Rough figures, taken from calculations and perturbed at random.

Approximate r2SCAN association energy for Ge_Ga⁺¹ + Mg_Ga⁰ → (Ge_Ga–Mg_Ga)⁺¹ (positive means attraction) for the Mg_Ga–Ge_Ga complex in monoclinic gallium(III) oxide: about -0.1 eV.
The association energy for Fermi energy at the valence band edge (positive means attraction) obtained with approximate HSE06 for the N_Si–Ga_Si complex in Si (silicon) is 1.0 eV.
Question: For C on B's site next to C on N's site in BN (F-43m), what is the association energy for C_B⁺¹ + C_N⁰ → (C_B–C_N)⁺¹ (positive means attraction) in approximate PBE0? Answer: 1.2 eV.
The approximate HSE06 association energy for Fermi energy at the valence band edge (positive means attraction) for the Ge_Al–Ca_Al complex in α-aluminum oxide is -0.06 eV.
For the S_As–B_Ga complex in GaAs (gallium arsenide), the approximate HSE06 association energy for B_Ga⁰ + S_As⁺¹ + e⁻ → (B_Ga–S_As)⁰ (positive means attraction) is about -0.54 eV.
The entry for the Va_O–La_Zr complex in HfZrO4 (HZO) (Pc, No. 7, ordered alloy) records the approximate HSE06 association energy for Fermi energy at the conduction band edge (positive means attraction) as 0.50 eV.
Approximate HSE06 association energy for Fermi energy at mid-gap (positive means attraction) for the O_i–Sn_Ge complex in zinc-blende SiGe (ordered alloy) (remark: Sn_Ge–O_i(0) can rearrange into a lower defect; Sn_Ge(0) can rearrange into a lower defect): about -0.01 eV.
For the P_Si–Al_Si complex in ZrSiO4 (zirconium silicate) (I41/amd, No. 141), approximate r2SCAN gives the association energy for Al_Si⁰ + P_Si⁺¹ → (Al_Si–P_Si)⁺¹ (positive means attraction) as about -0.51 eV.
When Ca on La's site next to Mg on Al's site in rhombohedral LaAlO3 (R-3c) (remark: the host may rearrange around Ca_La–Mg_Al(+1)) is treated with approximate HSE06, the association energy for Ca_La⁰ + Mg_Al⁺¹ → (Ca_La–Mg_Al)⁺¹ (positive means attraction) is about 0.68 eV.
In the approximate PBE0 description of Sc on Hf's site next to Y on Hf's site in HfZrO4 (Pc, an ordered alloy) (remark: the host may rearrange around Sc_Hf–Y_Hf(+2); the host may rearrange around Sc_Hf(+1); the host may rearrange around Y_Hf(+1)), the association energy for Sc_Hf⁺¹ + Y_Hf⁺¹ → (Sc_Hf–Y_Hf)⁺² (positive means attraction) is about 0.92 eV.
As for the S_O–Ca_Hf complex in monoclinic hafnia (remark: Ca_Hf–S_O(+4) may not be converged; the host may rearrange around Ca_Hf(0)), the association energy for Ca_Hf⁰ + S_O⁺⁴ → (Ca_Hf–S_O)⁺⁴ (positive means attraction) with approximate PBE0 comes out at about 3.46 eV.
[approximate HSE06] The association energy for Ti_Si⁰ + C_i⁻² → (Ti_Si–C_i)⁻² (positive means attraction) for the C_i–Ti_Si complex in 4H-silicon carbide (P63mc, No. 186) is 1.81 eV.
In approximate HSE06, the association energy for Pt_Si⁰ + S_Si⁺¹ → (Pt_Si–S_Si)⁺¹ (positive means attraction) associated with Pt on Si's site next to S on Si's site in diamond cubic Si (Fd-3m) is about 1.79 eV.
Estimated association energy for Al_Zn⁺¹ + In_Zn⁺¹ → (Al_Zn–In_Zn)⁺² (positive means attraction) for Al on Zn's site next to In on Zn's site in wurtzite ZnO (P63mc) (approximate r2SCAN): -0.11 eV.
Based on approximate HSE06, the association energy for Fermi energy at the conduction band edge (positive means attraction) for the F_O–F_O complex in α-quartz silica (P3221, No. 154) is estimated at -0.9 eV.
